Crystal	Space group	Method	Hole effective mass mp* [m_e]
AgInTe3	C2/c	ML-r2SCAN+rVV10	0.49